# Estimates from a network trained on simulations for real and hypothetical materials (not simulated directly)

formula, space group, theory, result
HfNbN₂ (201), No. 123, ML-r²SCAN, work function 2.90 eV
SrSn₂Te₃, No. 26, ML-r2SCAN+rVV10, energy of formation -0.80 eV/atom